Calculated results with some random noise added

Task: estimate the approximate HSE06 hybrid DFT result for Ca substituting for Ga complexed with Ge substituting for Ga in hexagonal gallium(III) nitride.
Answer: binding energy for neutral pair from neutral constituents (> 0 is attractive) 3.55 eV